formula  method  unrelaxed work of separation W_sep [J/m²]
monolayer PbI2 contacted by ZrN (100)  ML-r2SCAN+rVV10  1.53
monolayer PtS2 contacted by TaSe2  ML-r2SCAN+rVV10  0.30
monolayer ZrS2 contacted by Sb (01-12)  ML-r2SCAN+rVV10  0.37
monolayer Sb2Te3 contacted by NiSi2 (110)  ML-r2SCAN+rVV10  0.56
monolayer PtTe2 contacted by Pd (111)  ML-r2SCAN+rVV10  1.93
monolayer MoSi2N4 contacted by As (01-12)  ML-r2SCAN+rVV10  0.32
monolayer ZrNCl contacted by CuZn (110)  ML-r2SCAN+rVV10  0.28
monolayer HfSe2 contacted by Ir (111)  ML-r2SCAN+rVV10  1.15
monolayer antimonene on TaN(110)  ML-r2SCAN+rVV10  2.48
monolayer ZrS2 on Pt3Sn(111)  ML-r2SCAN+rVV10  1.05
monolayer SnS2 contacted by VSe2  ML-r2SCAN+rVV10  0.24
monolayer MoSSe (Se side down) contacted by Au (111)  ML-r2SCAN+rVV10  0.63
monolayer SnS2 on Ti3C2Cl2  ML-r2SCAN+rVV10  0.23
monolayer GaS contacted by Pd (111)  ML-r2SCAN+rVV10  1.16
monolayer SnSe2 contacted by Co (10-10)  ML-r2SCAN+rVV10  4.91